Approximate values from a learned model for possibly hypothetical materials:

When ZrTiPdAg (space group P4mm, tetragonal) is calculated with ML-DFT-r2SCAN, the E_f is -0.3 eV/atom.
We ran ML-DFT-r2SCAN on ScGa6Al2 (space group P21/c, monoclinic) and found that its E_f is -0.2 eV/atom.
We ran ML-r2SCAN with HSE06 band edges on a Ti3Pd5/4H-SiC(0001) Schottky contact (remark: this method failed a lab check) and found that its Schottky barrier to the conduction band is 1.4 eV.
When Lu4HfTa11SnAuO40 (space group P-1, triclinic) is calculated with ML-DFT-r2SCAN (remark: without LO-TO splitting), the highest-frequency Γ mode without LO–TO splitting is 914 1/cm.